Properties predicted by machine learning for known or invented materials (not calculations)

[ML-DFT (r2SCAN)] CaF6Ni2 in P6/mmm: net magnetization = 0.015 μ_B/atom
[ML-hybrid DFT (HSE06)] NbO5Rb2 in Pbcn: net magnetization = 0.000 μ_B/atom
[ML-DFT (r2SCAN)] LaSiSn13HPd6Rh3 in P3m1: net magnetization = 0.000 μ_B/atom
[ML-r2SCAN+rVV10] Be2GeS4 in Imma: net magnetization = 0.000 μ_B/atom